Estimated by a model fitted to DFT

Crystal & Method & Remark & Work of separation [J/m²] \\
\hline
Fm-3m InTe(111) on F-43m ZnS(110) & ML-estimated r2SCAN+rVV10 & this method failed a lab check: work of separation & 0.5 \\
orthorhombic CaTi$_2$O$_4$(021)/tetragonal TiH$_2$(101) & ML-estimated r2SCAN+rVV10 & - & 2.53 \\